Estimates, from a fitted model

# ML-estimated band gap energy [eV]; ML-estimated point of fusion [K]; ML-estimated heat of formation [eV per atom]; ML-estimated volume per atom [Å³]
CaGa2GeS6 3.18, 1189, -1.10, 22.0
Al0.22Hg0.78Sb0.45Te0.55 0.58, 736, -0.19, 29.9
rubidium mercury sulfide (Rb2Hg3S4) 2.64, 970, -0.69, 27.5
bismuth tin iridium oxide (Bi4Sn2.35Ir0.65O12) 2.04, 1375, -1.47, 13.98
Sr2MgSi0.5Ge1.5O7 5.58, 1807, -2.90, 14.44
Yb2S0.6O2.4 3.84, 2141, -3.39, 14.47
RbZn2B0.99N0.01Br2O3 5.92, 1028, -1.97, 23.1
Cu(BiO3)2 1.13, 1156, -0.83, 12.81
Cu2ZnSn0.6Si0.4S4 1.89, 1297, -0.63, 19.23
Ru0.46Cr1.54O3 [R-3c] 1.56, 2011, -2.03, 9.81
Rb2Sn2Hg3S7.92P0.08 2.47, 887, -0.64, 28.1
barium sodium nickel sulfide (Ba2NaNi3S5) 0.62, 1423, -1.24, 21.0
Bi4O15ScV3 2.59, 1325, -2.11, 13.94
Na2TeWO6 3.94, 1008, -1.92, 14.22
cerium vanadium manganese oxide (CeV0.98Mn0.02O4) 1.83, 1977, -3.19, 14.70
MgZnSF 3.45, 1276, -2.05, 15.01
Bi0.95C0.05SeBr [Pnma] 1.54, 740, -0.47, 28.9
Ba4Bi0.1Sb1.9O 0.84, 1520, -1.67, 35.4
P3.2C3N0.8 2.38, 647, 0.48, 18.38
Tl4GeTe3 0.35, 783, -0.26, 31.1
MnTi(AsO3)2 1.99, 1145, -2.07, 12.89
copper silver iodide (Cu0.14Ag0.86I) 2.75, 712, -0.33, 32.8
BaSn3Bi4TeS12 0.91, 1052, -0.61, 25.7
RuPbBrO2 [I4/mmm] 1.22, 1137, -1.04, 17.74